Machine-learning estimates, not calculations

compound, space group, system, method, remark, result
3C-SiC, F-43m, Sb_Si-Cu_i complex, ML-predicted HSE06, -, defect-pair binding energy for Sb_Si(+1) + Cu_i(+1) → Sb_Si–Cu_i(+2) -0.43 eV
sapphire (Al2O3), -, substitutional Na on the Al site with the Zr-on-Al substitution as its nearest neighbour, ML-estimated HSE06, -, "complex binding energy, Na_Al(-2) + Zr_Al(0) → Na_Al–Zr_Al(-2) 0.29 eV"
monoclinic HfO2, -, "nearest-neighbor pair of an extra, interstitial H atom and interstitial Cu", estimated HSE06, shallow levels aren't counted, ε(0/-2) referenced to the valence band edge 5.2 eV